formula  symmetry  theory  bulk modulus [GPa]
La-Cu-Ga compound LaCuGa₅  P4/mmm, No. 123  ML-r²SCAN  71
V-Rh compound VRh  Pm3̄m, No. 221  ML-r²SCAN  228